Estimates from a network trained on simulations for known or invented materials (not calculations):

When Cu6 Ge2 Ir7 Pd1 in #139 is calculated with ML-r2SCAN meta-GGA, the electrical resistivity times electron mean free path (ρ·λ) for transport along the best axis is 8.0 ×10⁻¹⁶ Ω m².

We ran ML-r2SCAN+rVV10 on InSiSn15BiS35 in P-1 and found that its P-wave velocity VP is 4.01 km s⁻¹.

When glassy In₂₉.₄Sr₉.₆Ga₂.₉O₅₈.₁ is calculated with ML-r2SCAN+rVV10 (remark: a learned potential made the glass), the average cation coordination is 5.54.

We ran ML-r2SCAN meta-GGA on CaMg11Pt in C2/m and found that its predicted E_gap with SO coupling is 0.00 eV.